| compound | functional | remark | formation energy [eV/atom] |
|---|---|---|---|
| a-B21C79 (ρ = 2.424 g/cm³) | ML-r²SCAN+rVV10 | a learned potential made the glass | 0.51 |
| a-Si0.47B0.32Y0.21O1.735 | ML-r²SCAN+rVV10 | a learned potential made the glass | -3.02 |
| amorphous Fe78Hf9In9P4 alloy | ML-r2SCAN | a learned potential made the glass | 0.06 |
| amorphous Zr56La28Bi16 oxide | ML-r²SCAN+rVV10 | a learned potential made the glass | -3.36 |
| amorphous Ti98Sr2 oxide | ML-r²SCAN+rVV10 | a learned potential made the glass | -3.29 |
| a-Zn0.73In0.15Ga0.12O1.135 | ML-r²SCAN+rVV10 | a learned potential made the glass | -1.64 |
| amorphous Si51Ge35Ca14 oxide | ML-r²SCAN+rVV10 | a learned potential made the glass | -2.56 |
| a-Si0.71B0.29OxNy (N/(N+O) = 0.18) | ML-r²SCAN+rVV10 | a learned potential made the glass | -2.45 |
| amorphous silicon lanthanum tantalum oxide (La/(Si+La+Ta) = 0.41, Ta/(Si+La+Ta) = 0.17) | ML-r²SCAN+rVV10 | a learned potential made the glass | -3.35 |
| a-Zn0.69Sn0.31O1.31 | ML-r²SCAN+rVV10 | a learned potential made the glass | -1.64 |
| a-Si0.75Mg0.18B0.07OxNy (N/(N+O) = 0.43) | ML-r²SCAN+rVV10 | a learned potential made the glass | -2.06 |
| amorphous Os81Sr19 oxide | ML-r²SCAN+rVV10 | a learned potential made the glass | -1.73 |
| a-Si0.55Na0.45O1.325 | ML-r²SCAN+rVV10 | a learned potential made the glass | -2.73 |
| a-S72Si28 | ML-r²SCAN+rVV10 | a learned potential made the glass | -0.55 |
| amorphous B18Fe67Ga15 alloy | ML-r2SCAN | a learned potential made the glass | 0.02 |
| amorphous Si67B23P10 oxide | ML-r²SCAN+rVV10 | a learned potential made the glass | -2.80 |
| a-Mg30S14Te56 | ML-r²SCAN+rVV10 | a learned potential made the glass | -0.55 |
| a-B56N44 (ρ = 1.536 g/cm³) | ML-r²SCAN+rVV10 | a learned potential made the glass | -0.74 |
| amorphous P13Te62Se25 | ML-r²SCAN+rVV10 | a learned potential made the glass | 0.11 |
| amorphous Co54Ga17Hf15Nb14 alloy | ML-r2SCAN | a learned potential made the glass | -0.11 |
| amorphous Mo64Ni36 alloy | ML-r2SCAN | a learned potential made the glass | 0.21 |
| amorphous Zn67Si21W12 oxide | ML-r²SCAN+rVV10 | a learned potential made the glass | -2.07 |
| amorphous Al7Fe60Hf5Ni28 alloy | ML-r2SCAN | a learned potential made the glass | -0.02 |
| a-La0.61Hf0.18Si0.16Ta0.05O1.72 | ML-r²SCAN+rVV10 | a learned potential made the glass | -3.63 |